Estimates for ideal, clean interfaces

Crystal & Theory & Remark & Result \\
\hline
hexagonal Ti₂GaC(101̄0) deposited on cubic AlP(110) & surrogate r2SCAN+rVV10 & this method failed a lab check: work of separation & separation work 1.13 J/m^2 \\
Fd-3m ZrW2(100) on Pm-3m ThTe(100) & surrogate r2SCAN+rVV10 & - & separation work 4.15 J/m^2 \\
Fm-3m Cu(110) on I4/mcm Co2B(110) & surrogate r2SCAN+rVV10 & - & separation work 4.07 J/m^2 \\
body-centered cubic Nb(110) deposited on hexagonal TaSi₂(101̄1) & surrogate r2SCAN+rVV10 & - & separation work 4.18 J/m^2 \\
Hf(0001) deposited on Sr-terminated SrMoO₃(001) (cubic perovskite type) & surrogate r2SCAN+rVV10 & this method has passed no lab check, and failed one on pairs that react & ideal work of separation (W_sep) 1.77 J/m^2 \\
Pm-3m TiRu(111) on R-3 MgTiO3(0001) & surrogate r2SCAN+rVV10 & this method failed a lab check: work of separation & separation work 1.79 J/m^2 \\
rhombohedral CaMgC₂O₆(101̄4) deposited on rhombohedral ScBO₃(101̄4) & surrogate r2SCAN+rVV10 & - & separation work 1.72 J/m^2 \\
Au(001) deposited on Mo₂N(001) (anti-anatase type) & surrogate r2SCAN+rVV10 & this method has passed no lab check, and failed one on pairs that react & ideal work of separation (W_sep) 2.74 J/m^2 \\
C49 HfGe₂(010) deposited on tetragonal ZnGeP₂(100) & surrogate r2SCAN+rVV10 & this method failed a lab check: work of separation & separation work 2.09 J/m^2 \\
cubic LuRh₂(100) deposited on hexagonal WB₂(0001) & surrogate r2SCAN+rVV10 & - & separation work 4.58 J/m^2 \\
P63/mmc Cr2AlC(0001) on Pm-3m UO3(100) & surrogate r2SCAN+rVV10 & this method failed a lab check: work of separation & separation work 2.04 J/m^2 \\
tetragonal Mo₅Si₃(101) deposited on rhombohedral ZnSnF₆(011̄2) & surrogate r2SCAN+rVV10 & this method failed a lab check: work of separation & separation work 1.15 J/m^2 \\